Estimated by a model fitted to DFT

Ce(111) on C-ended Ti3AlC(001) (antiperovskite structure); ML-r²SCAN+rVV10 (remark: this method has passed no lab check, and failed one on pairs that react); work of separation 2.72 J/m²
Ni3Ge(110)/ZnRh2O4(110) stack; ML-r²SCAN+rVV10 (remark: this method failed a lab check: work of separation); work of separation 3.19 J/m²
CaAg(010)/Rh2P(111) stack; ML-r²SCAN+rVV10; work of separation 2.1 J/m²
GeS(100)/GaSb(111)A stack; ML-r²SCAN+rVV10; work of separation 0.44 J/m²
V3B4(110)/Pd13Te3(100) stack; ML-r²SCAN+rVV10; work of separation 3.65 J/m²
RbYS2(0001)/CaMg2Sb2(0001) stack; ML-r²SCAN+rVV10; work of separation 0.18 J/m²
cubic ZrO2(110)/SiO2(110) (I-42d) stack; ML-r²SCAN+rVV10; work of separation 2.36 J/m²
TiN(100)/CdP2(100) stack; ML-r²SCAN+rVV10 (remark: this method failed a lab check: work of separation); work of separation 0.72 J/m²
ZrSi2(001)/Ag(111) stack; ML-r²SCAN+rVV10; work of separation 2 J/m²
ilmenite-type CaSnO3(01-12)/MgPdF6(01-12) stack; ML-r²SCAN+rVV10; work of separation 0.68 J/m²
LiF(100)/AcOBr(001) stack; ML-r²SCAN+rVV10; work of separation 0.25 J/m²
I4/mcm CuAl2(110) on P-62m Pd2Si(11-21); ML-r²SCAN+rVV10; work of separation 2.63 J/m²